Estimates, from a fitted model

# ML-estimated indentation hardness [GPa]; ML-estimated Debye temperature Θ_D [kelvins]; ML-estimated rigidity [GPa]; ML-estimated atomic volume [Å³]
PTl is 2.23 200 24.8 26.1
Ho2ScRh is 2.43 170 18.5 24.0
CCr2Ni is 7.2 520 101 9.96
SmSnGe is 2.61 260 38.1 24.1
PdY is 1.66 240 30.9 21.6
Li6Ag8SnS9 is 1.17 230 16.2 19.26
CrGeMgPt is 4.49 290 48.7 15.36
CoEuO2 is 5.8 340 50.0 13.31
ZnIV2 (Fm-3m) is 3.03 250 31.4 18.85
Cu2Zn0.5Cd0.5SiS4 is 3.57 330 31.3 18.78
CTiV2 is 12.9 600 110 11.99
BHfNbOV is 13.5 450 126 12.51
Ge6Ir7Zr4 is 8.8 330 107 15.85
Al6Ge3Ir2O22Tm2 is 13.1 520 78 10.92
Y8Cu2.04GaSi42.96 (#223) is 7.2 480 51 18.71
HfLi2Na2S4 (#12) is 1.95 290 18.9 20.8